| compound | symmetry | system | theory | remark | result |
|---|---|---|---|---|---|
| monoclinic GaGe₂₁Bi₁₆Te₃₂Ir₂ | C2, #5 | - | ML-r²SCAN+rVV10 | - | shear modulus of elasticity 21 GPa |
| Cd2Be3InGa4As5S5 | Pmm2 | - | ML-HSE06 with spin-orbit coupling where it matters, averaged at 300 K, over all directions | - | direction-averaged hole mass from HSE06 0.32 m0 |
| rhombohedral Nb₉Mo₇ | R3m, #160 | (0001)-oriented surface | ML-RPBE | - | ΔE_NH* (RPBE) -1.0 eV |
| tetragonal NdLuGaAlO₆ | I4₁/a, #88 | - | ML-HSE | - | static dielectric constant 17 |
| Rh (111) on top of TiAl-terminated Ti₃AlC (001) | - | - | ML-r²SCAN+rVV10 | this method failed a lab check | reversible work per unit area to separate the interface into two free surfaces 4.9 J/m² |
| orthorhombic Cu₂GeTe₃ | Imm2, #44 | - | ML-r²SCAN | - | unscreened plasma frequency 1.5 eV |
| cubic Ba₂IrNbO₆ | Fm3̄m, #225 | - | ML-HSE | - | electronic contribution to the dielectric constant 5.8 |
| triclinic Sc₂HfO₅ | P1̄, #2 | (2 1 4)-oriented surface | ML-r²SCAN | - | VBM depth below vacuum 6.6 eV |
| NaYb(BH4)4 | Ima2 | - | ML-r²SCAN and HSE06 | - | electronic contribution to the dielectric constant 2.4 |
| triclinic Ni₆Mo₉O₂₅F₁₈ | P1̄, #2 | - | ML-HSE | - | electronic contribution to the dielectric constant 3.3 |
| tetragonal ordered Sr₀.₂₅Ca₀.₇₅Se | P4/mmm, #123 | - | ML-r²SCAN | - | electronic contribution to the dielectric constant 5.0 |
| monoclinic Sc₅Cu₃Ag₁₄Pd₃ | P2, #3 | - | ML-r²SCAN | - | K0 110 GPa |
| Pt₂Si/GaN (0001) metal-semiconductor junction | - | - | ML-r²SCAN | - | γ_int 1.3 J/m² |
| a-Sb₂₆Se₇₄ | - | - | ML-r²SCAN+D3 | a learned potential made the glass | energy of formation -0.1 eV per atom |
| largely disordered Zn3Pt on amorphous Al2O3 with 4.5 O/nm² between them | - | - | ML-r²SCAN | a learned potential made the glass | work of adhesion Wad for rigid separation 2.9 J/m² |
| amorphous Si44Al42Ti14 oxide | - | - | an ML model of a learned potential | - | density 2.6 g/cc |
| a-Zr₀.₆In₀.₂₂Zn₀.₁₈O₁.₇₁ | - | - | ML-r²SCAN+rVV10 | a learned potential made the glass | formation energy E_f -3.0 eV per atom |
| monoclinic Pt₂SnS₆ | C2/m, #12 | Hᵢ center | ML-HSE | further charges may be stable | donor level (0/+) above Ev 1.3 eV |
| monoclinic Lu₂MgTiO₆ | P2₁/c, #14 | (1 1 0)-oriented surface | ML-r²SCAN | - | specific surface energy 1.6 J/m² |
| cubic ordered Mg₀.₅Cd₁.₅Sb₂O₇ | Fd3̄m, #227 | - | ML-HSE | - | electronic contribution to the dielectric constant 3.8 |
| monoclinic SrCaCuO₃ | C2/m, #12 | temperature: 300 K | ML-r²SCAN | - | phonon thermal conductivity of the isotopically pure crystal 7 W m-1 K-1 |
| C18H28Br2 | P-1 | - | ML-r²SCAN+rVV10 | - | K0 11 GPa |
| tetragonal YSc₅In₄ | P4/mmm, #123 | - | ML-r²SCAN | - | unscreened plasma frequency 2.7 eV |
| TaZr on amorphous HfO2 | - | - | ML-r²SCAN | a learned potential made the glass; this method failed a lab check | effective metal work function 3.6 eV |
| ScPt/H-terminated diamond (111) metal-semiconductor junction | - | - | ML-r²SCAN | - | γ_int 0.2 J/m² |
| AlSb₂S₄Cl homobilayer | - | - | ML-r²SCAN+rVV10 | this method failed a lab check | energy per unit area required to separate the layers 0.35 J/m² |
| a-S₈₂Sb₁₀Si₈ | - | - | ML-r²SCAN+D3 | a learned potential made the glass | estimated Eg excluding tail states 2.0 eV |
| tetragonal La₂GeTe | I4̄2d, #122 | - | ML-r²SCANh | without LO-TO splitting | top zone-centre optical mode 160 1/cm |
| crystalline NiNb on amorphous SiO2 | - | - | ML-r²SCAN | a learned potential made the glass; this method failed a lab check | effective metal work function 4.1 eV |
| monoclinic V₂MoO₅ | Cc, #9 | - | ML-r²SCANh | - | estimated E_gap 0.9 eV |
| CaTh3SbN3 | Pm-3m | (100) surface | ML-RPBE | - | DFT-RPBE adsorption energy E_ads of H -0.5 eV |
| monoclinic CoPd₂F₈ | Pm, #6 | - | ML-r²SCAN+U | - | K0 46 GPa |